Formula & Symmetry & Theory & Optical dielectric constant \\
\hline
PdFeZr$_{2}$Sb$_{2}$ & R3m & ML-r2SCAN & 18.7 \\